These calculated values have been blurred a little, so none is exact

crystal, system, functional, transition level below conduction band (-1/-2) [eV]
ferroelectric orthorhombic HfO2, single Ti atom replacing Hf paired with the Si-on-Hf substitution at nearest-neighbour distance, approximate HSE06, 0.76